Estimates, from a fitted model

# ML-estimated elastic stiffness constant C11 [GPa]; ML-estimated Vickers hardness [GPa]
Rh3W0.9Mo0.1 480, 7.1
LaCd2 90, 1.7
Ta3Ge (Pm-3n, #223) 330, 9
Mo3Sb4.7Te2.3 170, 4.4
CsMgI3 23, 0.69
La0.97Sb0.03 44, 0.53
YbMg3 60, 1.2
Al8GdMg4 120, 3.8